Estimates from a network trained on simulations for known or invented materials (not calculations)

MgHgZn2Se4 (P4212), (201) surface / ML-r2SCAN+rVV10 / filled surface-state position with respect to the VB maximum 0.298 eV